Surrogate-model predictions

[ML-estimated HSE06] rutile GeO2, H_i-Li_i complex: reaction energy gain for H_i(+1) + Li_i(+1) → H_i–Li_i(+2) = -0.21 eV
[surrogate r2SCAN] polar orthorhombic HfO2, mobile interstitial Bi [+5]: hopping barrier for long-range diffusion = 2.55 eV
[ML-estimated HSE06] 4H-SiC, interstitial Na adjacent to an extra H atom between lattice sites: binding energy when E_F lies at the valence band's top = -0.08 eV
[ML-predicted r2SCAN] Al2O3 in C2/m, vacancy-mediated Lu diffusion, θ-phase, on Al's site, paired with a vacancy of Al, charge -3: kinetic barrier to long-range diffusion = 2.79 eV
[estimated HSE06] Hf0.5Zr0.5O2 in hafnia's polar orthorhombic form, with Hf and Zr in alternate (001) planes, Ag on Zr's site next to Si on Hf's site: binding energy at E_F = the conduction band's bottom = -0.36 eV
[surrogate HSE06] SiGe, ordered as zinc blende (the real alloy is random), In_Si-Pd_Si complex: reaction energy gain for In_Si(-1) + Pd_Si(0) → In_Si–Pd_Si(-1) = 0.08 eV
[surrogate HSE06] diamond (C), P on the C sublattice next to Cl occupying one C site (remark: shallow levels aren't counted): +1/0 level, VBM-referenced = 2.96 eV
[ML-estimated r2SCAN] tetragonal ZrO2, Ta atom at an interstitial site in the 0 charge state: kinetic barrier to long-range diffusion = 1.62 eV
[ML-HSE06] diamond cubic Si, nearest-neighbour pair of Te substituting for Si and the Na interstitial (remark: shallow levels aren't counted): CBM-referenced depth of ε(+3/+2) = 0.91 eV
[estimated HSE06] low quartz (SiO2), Ga-on-Si substitution next to P substituting for O: pair binding energy (Ga_Si(-1) + P_O(-1) → Ga_Si–P_O(-2)) = -0.63 eV
[ML-HSE06] wurtzite AlN in P63mc, Sb_Al substitution next to Zn at an Al site (remark: shallow levels aren't counted): ε(+1/-1) − E_V = 4.09 eV
[ML-predicted HSE06] wurtzite GaN, 1NN complex of Mo occupying one Ga site with Hf occupying one Ga site: equilibrium binding energy at mid-gap = -0.22 eV
[ML-estimated HSE06] hexagonal La2O3, Sr replacing a La atom beside a F atom occupying an O site: binding energy for all-neutral constituents = 4.8 eV
[estimated HSE06] zinc-blende GaAs, Al_Ga-In_Ga pair: binding energy (Fermi level at mid-gap) = -0.01 eV
[estimated HSE06] wurtzite ZnO, first-neighbour pair formed by one S atom in place of a host O atom and interstitial F: binding energy (attraction positive) for S_O(0) + F_i(+1) → S_O–F_i(+1) = 1.62 eV
[estimated HSE] Ge, C on a lattice site neighboring vanadium on a lattice site: binding energy (positive if they attract) (between neutral defects) = 0.42 eV
[ML-HSE06] zinc-blende InP, nearest-neighbour pair of Ga at a site normally held by P and Sn at a site normally held by In: equilibrium binding energy at mid-gap = 0.63 eV
[ML-estimated HSE06] β-Ga2O3, 1NN complex of the In-on-Ga substitution with Zn at a site normally held by Ga (remark: shallow levels aren't counted): depth of the +1/0 level below the CBM = 3.53 eV
[ML-HSE06] 2H-WS2 in P63/mmc, complex of Li substituting for W and a F interstitial: charge-conserving binding energy for Li_W(0) + F_i(-1) + h⁺ → Li_W–F_i(0) = 1.07 eV
[ML-estimated HSE06] InGaZnO4 in P2/m, complex of P on the O site and Zn in place of one Ga atom, an ordered alloy (remark: shallow levels aren't counted): transition level above valence band (+2/0) = 2.07 eV
[ML-estimated HSE06] fluorite CeO2, Al_Ce-Be_Ce complex: binding energy (attraction positive) for Al_Ce(0) + Be_Ce(+1) → Al_Ce–Be_Ce(+1) = 1.19 eV
[ML-HSE06] tetragonal SrTiO3, nearest-neighbour pair of one Si atom in place of a host Sr atom and Si on the Sr sublattice: binding energy, neutral complex from neutral partners = 0.68 eV
[surrogate HSE06] molybdenite (MoS2) in P63/mmc, N_S substitution beside iodine at a sulfur site: binding energy (positive if they attract) (Fermi level at the conduction band's bottom) = 0.6 eV